At the ML-r2SCAN meta-GGA level, Co3Re2 in Pmmm shows a shear modulus of 136 GPa.